Throughout this document, values are a machine-learned model's estimates of what the named functional would produce, not calculations or measurements. Some random noise has been added.

Density functional theory with ML-predicted r2SCAN+rVV10 puts the relaxed work of separation (impurity left on the energetically preferred surface) for the interface between Bi(0001) and BaO-ended cubic perovskite-type BaTiO3(001) containing S at 1 monolayer coverage (remark: this method failed a lab check: a work of adhesion's change between two substrates) at 0.30 J/m².
Based on ML-predicted r2SCAN, the work of separation for Bi(0001) bonded to NiSi(210) (MnP structure) with a sheet density of 6.4e14 F atoms per cm² in between (remark: not checked against measurements) is estimated at 0.1 J/m².
Result for an overlayer of Os(0001) on Co2Si-type Ni2Si(210) with 5.6 Zr atoms per square nanometre at the buried interface (remark: this method has passed no lab check, and failed one on pairs that react), ML-predicted r2SCAN+rVV10 level, work of separation after relaxation: 3.45 J/m2.
Next is a film of Cu(001) on VN(110) (rock salt structure) with Cr impurities at 4.2e14 cm⁻² at the interface (remark: this method has passed no lab check, and failed one on pairs that react), where ML-predicted r2SCAN+rVV10 puts the relaxed adhesion energy (work per area to split the interface, minimized over which surface keeps the impurity) at 3.01 J/m².
ML-predicted r2SCAN work of separation for the interface between NiAl(110) and fluorite-type CoSi2(110) containing 1/3 ML of C (remark: not checked against measurements): 2.2 J/m².
Modelling the RuAl(110)/In2O3(110) (bixbyite structure) junction incorporating 0.67 ML of Cr (remark: this method failed a lab check: a work of adhesion's change between two substrates) with ML-predicted r2SCAN+rVV10, one finds that the work of separation is 3.58 J/m2.
Based on ML-predicted r2SCAN+rVV10, the work of adhesion (energy per area to part the interface into relaxed surfaces, leaving the impurity where the energy is lower) for rock salt-type TiN(001) coated with Ag(111), with C at an areal density of 7.1 nm^-2 at the boundary (remark: this method has passed no lab check, and failed one on pairs that react) is estimated at about 1.4 J/m².
In this work, the separation energy per unit area (after relaxation, impurity kept on the side that minimizes the energy) for a film of V(110) on LiTaO3(10-10) (lithium niobate structure) with Mn at 0.59 monolayer coverage at the interface (remark: not checked against measurements) at the ML-predicted r2SCAN level is about 1.7 J/m2.
Our ML-predicted r2SCAN+rVV10 estimate of the separation energy per unit area (after relaxation, impurity kept on the side that minimizes the energy) for Al(111) on B-ended aluminium diboride-type ZrB2(0001) with an amount of N equivalent to 0.33 ML between them (remark: this method has passed no lab check, and failed one on pairs that react) is about 2.6 J/m2.
The film-substrate work of separation (including relaxation, with the impurity remaining on the surface where it is more stable) obtained with ML-predicted r2SCAN for an interface holding Mn at 13.6 atoms per nm² between Sn(100) and β-YF3-type YF3(010) (remark: not checked against measurements) is about 0.55 J/m2.
If you need the relaxed interfacial work of separation for the interface between Mo(110) and thortveitite-type Y2Si2O7(110) containing N at a dose of 1.0e15 cm^-2 (remark: not checked against measurements), ML-predicted r2SCAN gives about 1.21 J/m2.
Property: work of separation (relaxed, with the impurity staying on whichever surface gives the lower energy); system: the interface between In(101) and rock salt-type TiN(110) containing 2.0 Cl atoms per square nanometre (remark: not checked against measurements); ML-predicted r2SCAN value: 1.1 J/m².
The ML-predicted r2SCAN result for the relaxed separation work of B-ended MgB2(0001) (aluminium diboride structure) covered first with F at a coverage of 0.38 ML and then with In(101) (remark: not checked against measurements) is 1.2 J/m².
ML-predicted r2SCAN+rVV10 | a layer of Ga(010) on a substrate of TiO2(110) (rutile structure) with an amount of F equivalent to 1.33 ML sandwiched between them (remark: this method failed a lab check: a work of adhesion's change between two substrates) | relaxed separation work | about 1.39 J/m²
Next is the interface between Co(0001) and spinel-type MgGa2O4(001) containing 7.9e14 atoms/cm² of O (remark: this method failed a lab check: a work of adhesion's change between two substrates), where ML-predicted r2SCAN+rVV10 puts the relaxed film-substrate work of separation at about 0.6 J/m2.
In the case of CuPd(110) on HfO2(101) (tetragonal zirconia structure) with O at 4.5 atoms per nm² trapped beneath the film (remark: this method failed a lab check: a work of adhesion's change between two substrates), the impurity-modified work of separation from ML-predicted r2SCAN+rVV10 is 1.32 J/m².
Method: ML-predicted r2SCAN+rVV10; property: work of separation after relaxation; structure: Re(0001) on MnP-type PdSi(011) with 8.9e14 atoms/cm² of F where the two meet (remark: this method has passed no lab check, and failed one on pairs that react); value: 0.8 J/m2.
Checked the ML-predicted r2SCAN+rVV10 interfacial work of separation (both surfaces relaxed, impurity retained by the one that binds it more strongly) for the RuAl(110)/NbB(111) (CrB structure) interface after the addition of 4.9 C atoms per square nanometre (remark: this method has passed no lab check, and failed one on pairs that react) and got 3.79 J/m².
